ML-r²SCAN+rVV10 gives amorphous Hf84Mo9Si7 oxide (remark: a learned potential made the glass) a Young's modulus of elasticity of 131 GPa.
ML-r²SCAN gives a-Ta0.76Cu0.24 (remark: a learned potential made the glass; the modulus is about 15% above a fully relaxed glass's) a Young's modulus of elasticity of 132 GPa.